compound	functional	remark	hole barrier [eV]
cubic BP(111)B covered by hexagonal WB2(0001)	ML-r2SCAN+rVV10 with HSE06 band edges	this method failed a lab check	0.96